F-43m CdTe(110) on I-42d CdGeAs2(100) | ML-r²SCAN+rVV10 with HSE06 band edges | valence offset (film less substrate): -0.37 eV
ZnS (111)B (F4̄3m)/Si₃N₄ (0001) (P6₃/m) heterointerface, lattice match 2 | ML-r²SCAN+rVV10 with HSE06 band edges | valence offset (film less substrate): -0.66 eV
InGa₃N₄ (010) (Cm) [wurtzite (11-20)]/TiO₂ (100) (P4₂/mnm) heterointerface | ML-r²SCAN+rVV10 with HSE06 band edges | valence offset (film less substrate): 1.18 eV
Fm-3m BaO(100) on I41/amd Mg2NF(001) | ML-r²SCAN+rVV10 with HSE06 band edges | valence offset (film less substrate): -0.87 eV
La₄Ti₃O₁₂ (011̄2) (R3̄)/Ge₄As₂Te₇ (0001) (R3̄m) heterointerface | ML-r²SCAN+rVV10 with HSE06 band edges | valence offset (film less substrate): -1.62 eV
Pnna GeAsSe(001) on Fd-3m C(100) | ML-r²SCAN+rVV10 with HSE06 band edges | valence offset (film less substrate): 0.16 eV
RbHoS₂ (0001) (R3̄m)/InPO₄ (010) (Cmcm) heterointerface | ML-r²SCAN+rVV10 with HSE06 band edges (remark: 4f levels left out) | valence offset (film less substrate): 3.76 eV
Cs₂SnCl₆ (110) (Fm3̄m)/SrTiO₃ (110) (Pm3̄m) heterointerface | ML-r²SCAN+rVV10 with HSE06 band edges | valence offset (film less substrate): -1.66 eV
I4/mmm Ba2ZrS4(001) on P4/nmm BaHfN2(001), fit 2 | ML-r²SCAN+rVV10 with HSE06 band edges | valence offset (film less substrate): -1.23 eV
Mg₂Sn (110) (Fm3̄m)/La₄O₄Se₃ (100) (Amm2) heterointerface | ML-r²SCAN+rVV10 with HSE06 band edges | valence offset (film less substrate): 1.90 eV
I4/mmm Ba2ZrO4(001) on P-4m2 InGaAs2(100) [zincblende (110)] | ML-r²SCAN+rVV10 with HSE06 band edges | valence offset (film less substrate): -2.20 eV
P63/mmc MoTe2(0001) on I4/mmm Na2HgO2(001), fit 2 | ML-r²SCAN+rVV10 with HSE06 band edges | valence offset (film less substrate): -0.11 eV
Bi₂O₂Se (112) (I4/mmm)/SrZrO₃ (101) (Pnma) heterointerface | ML-r²SCAN+rVV10 with HSE06 band edges | valence offset (film less substrate): 1.72 eV
R-3 MnTiO3(01-12) on P21/m HfSe3(001) | ML-r²SCAN+rVV10 with HSE06 band edges | valence offset (film less substrate): -0.38 eV
Cmme Pb2OClF(001) on P4/mbm RbAlF4(001) | ML-r²SCAN+rVV10 with HSE06 band edges | valence offset (film less substrate): 0.76 eV
MoSe₂ (0001) (P6₃/mmc)/KMgF₃ (100) (Pm3̄m) heterointerface | ML-r²SCAN+rVV10 with HSE06 band edges | valence offset (film less substrate): 3.92 eV
Fm-3m CsF(100) on I4/mmm Na2ZnO2(001) | ML-r²SCAN+rVV10 with HSE06 band edges | valence offset (film less substrate): -3.13 eV
Na₂S₅ (011) (Pnma)/Tb₂O₂Te (101) (I4/mmm) heterointerface | ML-r²SCAN+rVV10 with HSE06 band edges (remark: 4f levels left out) | valence offset (film less substrate): -1.39 eV
P-3m1 CaCd2P2(10-11) on C2/m Lu2Si2O7(110) | ML-r²SCAN+rVV10 with HSE06 band edges | valence offset (film less substrate): 3.92 eV
InGaN₂ (100) (Pmc2₁) [wurtzite (11-20)]/BiVO₄ (111̄) (C2/c) heterointerface | ML-r²SCAN+rVV10 with HSE06 band edges | valence offset (film less substrate): 0.92 eV
P63mc CdSe(11-20) on Pnnm OsP2(001) | ML-r²SCAN+rVV10 with HSE06 band edges | valence offset (film less substrate): -0.71 eV
P21/m ZrSe3(001) on I-42d CuAlSe2(110) | ML-r²SCAN+rVV10 with HSE06 band edges | valence offset (film less substrate): -0.09 eV
Zn₃P₂ (100) (P4₂/nmc)/IrF₃ (101̄4) (R3̄c) heterointerface | ML-r²SCAN+rVV10 with HSE06 band edges | valence offset (film less substrate): 0.64 eV
I4/mmm XeF2(110) on R-3m CaCN2(11-20) | ML-r²SCAN+rVV10 with HSE06 band edges | valence offset (film less substrate): -2.16 eV
BaI₂ (100) (Pnma)/LaSF (101) (P4/nmm) heterointerface, lattice match 3 | ML-r²SCAN+rVV10 with HSE06 band edges | valence offset (film less substrate): 0.11 eV
Rb₂PbCl₆ (110) (Fm3̄m)/Mg₂Sn (111) (Fm3̄m) heterointerface | ML-r²SCAN+rVV10 with HSE06 band edges | valence offset (film less substrate): -2.59 eV
P21/c HfO2(11-1) on Pmn21 Te2SO7(110), fit 3 | ML-r²SCAN+rVV10 with HSE06 band edges | valence offset (film less substrate): 0.00 eV
LaCrO₃ (001) (Pnma)/SnS₂ (0001) (P3̄m1) heterointerface | ML-r²SCAN+rVV10 with HSE06 band edges | valence offset (film less substrate): 0.68 eV
CsF (110) (Fm3̄m)/Ta₃N₅ (110) (Cmcm) heterointerface | ML-r²SCAN+rVV10 with HSE06 band edges | valence offset (film less substrate): -3.62 eV
K₂SO₄ (010) (Pnma)/As₂Se₃ (010) (P2₁/c) heterointerface | ML-r²SCAN+rVV10 with HSE06 band edges | valence offset (film less substrate): -2.15 eV
NaCl (100) (Fm3̄m)/Ca₃AsN (110) (Pnma) heterointerface | ML-r²SCAN+rVV10 with HSE06 band edges | valence offset (film less substrate): -5.27 eV
P4/nmm LaCuOS(102) on P42/mnm NiF2(101) | ML-r²SCAN+rVV10 with HSE06 band edges | valence offset (film less substrate): 3.13 eV